{"formula": "Immm Rb2PtS2(001) on I-43d Sc4C3(100)", "xc": "ML-r2SCAN+rVV10 with HSE06 band edges", "valence offset (film less substrate) [eV]": -2.17}